{"compound": "Cr5Mn4", "space_group": "I4/mmm", "method": "ML-r2SCAN meta-GGA", "estimated electronic band gap [eV]": 0.00}
{"compound": "Rb2Zn3Hg3O7", "space_group": "P-1", "system": "(101) surface", "method": "ML-r2SCAN meta-GGA", "γ_surf [J/m²]": 0.37}